tetragonal C$_4$Pa$_3$Th (P4/mmm), C_Pa–Pa_C double antisite, charge: 0 by ML-r2SCAN meta-GGA -> energy required to interchange two atoms on nearby lattice sites 8.4 eV
LaZnPt (P63/mmc), Pt and Zn on each other's sites, charge: 0 by ML-r2SCAN meta-GGA -> energy required to interchange two atoms on nearby lattice sites 0.7 eV
Cu2P2O7 (Fdd2), Cu and P on each other's sites, charge: 0 by ML-r2SCAN meta-GGA -> energy required to interchange two atoms on nearby lattice sites 3.7 eV
tetragonal B$_2$SiTa$_5$ (I4/mcm), Ta_Si–Si_Ta double antisite, charge: 0 by ML-r2SCAN meta-GGA -> energy required to interchange two atoms on nearby lattice sites 4.3 eV